# ML estimates for known or invented materials (not first-principles results)

When Ta3V3In2 (I4/mmm, no. 139) is calculated with ML-r2SCAN, the ε2^inter(2 eV) is 27.
When Y12Pd5In (Immm, no. 71) is calculated with ML-r2SCAN, the ε2^inter(2 eV) is 17.
We ran ML-r2SCAN on Pb12Au3Zn (P4/mmm, no. 123) and found that its ε2^inter(2 eV) is 21.
We ran ML-r2SCAN on Ag3Bi (Immm, no. 71) and found that its ε2^inter(2 eV) is 21.
When InIrO4 (P2_1/c, no. 14) is calculated with ML-r2SCAN, the ε2^inter(2 eV) is 4.9.
When Sc2IrGa (P6_3/mmc, no. 194) is calculated with ML-r2SCAN, the ε2^inter(2 eV) is 11.
We ran ML-r2SCAN on Zr4ScIr3 (I4/mmm, no. 139) and found that its ε2^inter(2 eV) is 23.
When Mg2FeGa (P4/mmm, no. 123) is calculated with ML-r2SCAN, the ε2^inter(2 eV) is 20.
We ran ML-r2SCAN on Sn5As (Amm2, no. 38) and found that its ε2^inter(2 eV) is 28.
When Y2Mg3AgGe4 (P-4m2, no. 115) is calculated with ML-r2SCAN, the ε2^inter(2 eV) is 21.
We ran ML-r2SCAN on BiYCu3 (Ama2) and found that its ε2^inter(2 eV) is 20.
When LaPd4In2Al (R-3m) is calculated with ML-r2SCAN, the ε2^inter(2 eV) is 7.
We ran ML-r2SCAN on HoNb2AlW6Au6 (R3m, no. 160) and found that its ε2^inter(2 eV) is 28.
We ran ML-r2SCAN on Sc2Pd5In (Pbam, no. 55) and found that its ε2^inter(2 eV) is 28.
We ran ML-r2SCAN on Ir2NbAs (Cmcm) and found that its ε2^inter(2 eV) is 27.
We ran ML-r2SCAN on Y2Pd6InB (C2/m) and found that its ε2^inter(2 eV) is 18.
We ran ML-r2SCAN on YPt3Ga2 (P6/mmm, no. 191) and found that its ε2^inter(2 eV) is 13.
When SrRhCu2Ga4 (R-3m, no. 166) is calculated with ML-r2SCAN, the ε2^inter(2 eV) is 13.
When Ba2CaVN (P4/mmm, no. 123) is calculated with ML-r2SCAN+rVV10, the ε2^inter(2 eV) is 9.
When HfTiCu2As2 (P-6m2, no. 187) is calculated with ML-r2SCAN, the ε2^inter(2 eV) is 18.
We ran ML-r2SCAN on Hf3Ti2TaPd8 (P4/mmm, no. 123) and found that its ε2^inter(2 eV) is 13.
We ran ML-r2SCAN on Au3GaAl2 (P21/m) and found that its ε2^inter(2 eV) is 27.
When La12Ga33Sb11 (C2/m, no. 12) is calculated with ML-r2SCAN, the ε2^inter(2 eV) is 27.
We ran ML-r2SCAN on LaCu2GeP (Pmm2, no. 25) and found that its ε2^inter(2 eV) is 18.